Properties predicted by machine learning

Formula	Space group	Method	Remark	Result
KTl2LaS3	P21/m	ML-r2SCAN+rVV10	-	hole effective mass 0.80 mₑ
a-As41S39Sb20	-	ML-r2SCAN with HSE06's shift	a learned potential made the glass; this method failed a lab check	estimated optical band gap Eg from the Tauc plot 1.26 eV
Lu3Sc10V2B30	P-4	ML-r2SCAN, quasi-harmonic to first order	-	direction-averaged linear expansion coefficient αL(300 K) computed with the r2SCAN functional 6.1 ×10⁻⁶ K⁻¹
potassium tellurite	P-3	ML-DFT-r2SCAN	-	electron band mass 1.33 mₑ